Estimates for ideal, clean interfaces

With ML-r2SCAN+rVV10, we obtain for cubic TaRuSb(110) with a cubic ScNi₂(111) overlayer (remark: this method failed a lab check: work of separation) a work of separation of 3.59 J/m². With ML-r2SCAN+rVV10, we obtain for tetragonal Y₂BiO₂(103) with a hexagonal MoC(101̄0) overlayer a work of separation of 1.59 J/m². Calculations on P63/mmc Ti(10-10) on Fm-3m CaF2(110) with ML-r2SCAN+rVV10 (remark: this method failed a lab check: work of separation) yield a work of separation of 1.18 J/m². Calculations on cubic ErMg(110) with a cubic YPt₂(100) overlayer with ML-r2SCAN+rVV10 yield a work of separation of 3.22 J/m². Calculations on tetragonal ZnSnSb₂(100) with an orthorhombic Nb₅B₆(010) overlayer with ML-r2SCAN+rVV10 (remark: this method failed a lab check: work of separation) yield a work of separation of 2.62 J/m². Calculations on C2/c GdNbO4(010) on Pbcm TlF(100) with ML-r2SCAN+rVV10 yield a work of separation of 0.39 J/m². Calculations on tetragonal MgTa₂O₆(100) with a tetragonal BaTe₂(100) overlayer with ML-r2SCAN+rVV10 yield a work of separation of 0.54 J/m². With ML-r2SCAN+rVV10, we obtain for P21/c Bi2O3(010) on Fm-3m Xe(111) a work of separation of 0.15 J/m². Calculations on monoclinic Sr₂B₂O₅(101) with a monoclinic MoO₂(101̄) overlayer with ML-r2SCAN+rVV10 (remark: this method failed a lab check: work of separation) yield a work of separation of 0.66 J/m². Calculations on hexagonal MgB₂(101̄1) with a cubic PdAs₂(111) overlayer with ML-r2SCAN+rVV10 yield a work of separation of 2.16 J/m². With ML-r2SCAN+rVV10, we obtain for the Mg(0001)–orthorhombic perovskite-type LaInO₃(100) interface (remark: this method failed a lab check: a work of adhesion's change between two substrates) a work of separation of 1.85 J/m². With ML-r2SCAN+rVV10, we obtain for cubic FeNi₃(111) with a cubic Na(110) overlayer a work of separation of 1.52 J/m². With ML-r2SCAN+rVV10, we obtain for TiO₂(110) (P4₂/mnm) with a cubic Cs(110) overlayer (remark: this method failed a lab check: work of separation) a work of separation of 1.05 J/m². With ML-r2SCAN+rVV10, we obtain for P6/mmm MgB2(10-11) on Pm-3m PdCu3(111) a work of separation of 3.1 J/m². Calculations on rhombohedral NaHF₂(011̄2) with a trigonal Ta₂N(101̄0) overlayer with ML-r2SCAN+rVV10 (remark: this method failed a lab check: work of separation) yield a work of separation of 0.94 J/m². With ML-r2SCAN+rVV10, we obtain for monoclinic BiVO₄(010) with a cubic TiRe(100) overlayer (remark: this method failed a lab check: work of separation) a work of separation of 2.46 J/m².